CsKPdBr4 [Pmmm]
functional: ML-r2SCAN+rVV10
estimated slope of the minimum direct gap vs. ln(V/V_0): 1.11 eV

GeNi14Pt4Ru7Ta14 [P4/mbm]
functional: ML-DFT (r2SCAN)
reflectivity (450 nm): 54.5 %

Al2GeSb2 [I4_1md], T = 300 K
functional: ML-r2SCAN+rVV10
wavenumber below which vibrational modes carry 90% of the heat current: 87 cm⁻¹

Ag2HgS3SnTe [Cm], neutral point defect V_Te
functional: ML-r2SCAN+rVV10
change in total cell magnetization due to one vacancy: -0.002 Bohr magnetons

Pd3W [Pmm2]
functional: ML-DFT (r2SCAN)
interband part of Im ε(ω) at a photon energy of 5 eV: 8.05

BiSSb2Sc4 [P2/m]
functional: ML-r2SCAN+rVV10
interband part of Im ε(ω) at a photon energy of 0.5 eV: 8.5

ordered ScHf0.25Ti0.75N2 [R-3m]
functional: ML-DFT (r2SCAN)
lowest volume plasmon energy E_p: 2.5 eV

Ni3Ru13 [Amm2]
functional: ML-DFT (r2SCAN)
ρ × λ (best axis): 8.1 ×10⁻¹⁶ Ω m²

CoFeMgSnY2 [Pmc2_1]
functional: ML-DFT (r2SCAN)
transport spin polarization: 37 %

KH [Fm-3m]
functional: ML-r2SCAN with spin–orbit coupling
spin-orbit-induced spin splitting in the conduction band: 0.0 meV

Hf2InMo [P4/mmm]
functional: ML-r2SCAN+rVV10
magnetic moment per atom: 0.000 μB per atom

C12H12MnBr8O2 [P2_1/c]
functional: ML-r2SCAN+rVV10 shifted to the HSE06 gap
optical anisotropy Δn in the long-wavelength limit: 0.150

Ag3CuGa [Pmmn]
functional: ML-DFT (r2SCAN)
unscreened free-carrier plasma energy ħω_p: 7.43 eV

In3Ni10Sb3Zn3 [P4mm]
functional: ML-DFT (r2SCAN)
single-crystal elastic constant C66: 46.7 GPa

HfSiTe4 [C2/c], T = 300 K
functional: ML-r2SCAN+rVV10
% of heat-carrying phonon scattering from 4ph processes: 5.8

Cu3HfN [Pm-3m]
functional: ML-DFT (r2SCAN)
electrical resistivity times electron MFP: 17.1 ×10⁻¹⁶ Ω m²

SbSe4TaY3 [Pmmm]
functional: ML-r2SCAN+rVV10
density of states at the Fermi level with spin-orbit coupling: 0.295 per eV per atom

CaZn3S4 [P3m1]
functional: ML-vdW-DF-cx
volumetric mass density: 3.61 g/cm3

In4O12Sc3Y [P1]
functional: ML-r2SCAN shifted to the HSE06 gap
n at 589 nm: 2.04

Bi2Ca2Yb [P-3m1]
functional: ML-r2SCAN+rVV10
sound velocity v_T (shear mode): 1.79 km s⁻¹

LaNi3Zn9 [C2/m]
functional: ML-DFT (r2SCAN)
interband part of Im ε(ω) at a photon energy of 1.5 eV: 22.5

As4FeO14V [P1]
functional: ML-r2SCAN+U and HSE06
maximum thickness-shear electromechanical coupling coefficient k²: 1.7 %

Y10Sc15In2Ru3 [P312]
functional: ML-r2SCAN+rVV10
interband part of Im ε(ω) at a photon energy of 1.25 eV: 28.0

AuBS2 [Ibam]
functional: ML-r2SCAN+rVV10
electron effective mass for density of states calculations: 0.73 m_0

ordered CdTe0.75Se0.25 [P-43m]
functional: ML-r2SCAN+rVV10
DOS effective mass m*_DOS (holes): 1.77 m_0

GeNd2S5 [Pbam]
functional: ML-DFT (r2SCAN)
single-crystal elastic constant C33: 148 GPa

Mg4RuSn5 [P4/mmm]
functional: ML-DFT (r2SCAN)
remark: probably metallic, and in good metals electrons carry most of the heat
minimum lattice thermal conductivity κ_min: 0.470 W/m·K

BFeLaRh3 [P6/mmm]
functional: ML-DFT (r2SCAN)
N(E_F): 0.462 per eV per atom

Ra6Ru2ON6 [R-3]
functional: ML-DFT (r2SCAN)
specific heat c_v at 298 K: 0.207 J g⁻¹ K⁻¹

CaO6PdTc [P312]
functional: ML-r2SCAN shifted to the HSE06 gap
estimated absorption threshold measured from the band-gap energy: 0.079 eV

AsBa2Cl5Th [P-43n]
functional: ML-r2SCAN+rVV10
phonon contribution to the Helmholtz free energy (T = 600 K): -205 meV/atom

Ga3Ge4Sr [I2_12_12_1]
functional: ML-DFT (r2SCAN)
density of states at the Fermi level with spin-orbit coupling: 0.233 per eV per atom